Within ML-r2SCAN+D3, amorphous Ga21As5Se74 (remark: a learned potential made the glass) is found to have a form. energy of -0.25 eV/atom. AsP2 in Pbam, no. 55 was studied in ML-r2SCAN, where its shear modulus G equals 11.9 GPa. Within ML-r2SCAN+rVV10, the (001) face of MgCu2SiSe3S in Cm, no. 8 is found to have a γ_surf of 0.50 J/m2. Within ML-r2SCAN, Pd2As/Si (111), with interfacial C is found to have an interface energy of 0.18 J/m2. Within ML-r2SCAN+D3, amorphous S0.5As0.27Se0.14Ge0.09 (remark: a learned potential made the glass) is found to have a form. energy of -0.10 eV/atom. A vanadium-for-Dy substitution in Dy2O3 in C2/m, no. 12 was studied in ML-DD-RSH-CAM (remark: further charges may be stable; 4f levels left out), where its transition level ε(+/0) measured from the VBM equals 2.61 eV. Within ML-r2SCAN+rVV10, SnSc4Se3 in P4/nmm, no. 129 is found to have a formation energy per atom of -1.56 eV/atom. Within ML-r2SCAN, the (11-20) face of VBO4 in P3_121, no. 152 is found to have a γ_surf of 0.44 J/m2. A H interstitial defect (H_i) in WIn6O12 in R-3, no. 148 was studied in ML-r2SCAN with HSE06 band edges (remark: further charges may be stable), where its transition level ε(+/0) measured from the VBM equals 3.58 eV. the InP/HgMgS (Hg content 56.25%) interface on a (110) GaAs substrate was studied in ML-HSE06+SOC (remark: this method failed a lab check), where its valence-band offset (InP minus Hg0.5625Mg0.4375S) equals 0.89 eV. Within ML-r2SCAN, BeSr2O3 in Cmc2_1, no. 36 (at a temperature of 300 K) is found to have a κ_lat without phonon-isotope scattering of 3.7 W m-1 K-1. amorphous Si0.47Ta0.29La0.24Ox was studied in ML-r2SCAN (remark: a learned potential made the glass), where its ε_s equals 11.5. the trigonal AgScSe2 (10-12)/cubic Li2Te (111) heterojunction was studied in ML-r2SCAN+rVV10 with HSE06 band edges, where its valence-band offset (AgScSe2 minus Li2Te) equals 0.36 eV. Sn6InAu4Li in P-42m, no. 111 was studied in ML-r2SCAN, quasi-harmonic to first order, where its α_V/3 at 300 K (r2SCAN) equals 17.9 ppm/°C. The (100) face of InPt3Y2Si4 in P-4m2, no. 115 was studied in ML-r2SCAN, where its r²SCAN ΔE_ads(C) equals 2.54 eV. In (101) bonded to YTaO4 (−111) (M′-fergusonite structure) was studied in ML-r2SCAN+rVV10 with HSE06 band edges, where its Schottky barrier height for electrons equals 1.38 eV.